Approximate values from a learned model for real and hypothetical materials (not first-principles results)

formula, theory, remark, interface separation energy [J m⁻²]
Pnnm CuSe2(010) on F-43m SiC(110), ML-r2SCAN+rVV10, this method failed a lab check, 1.57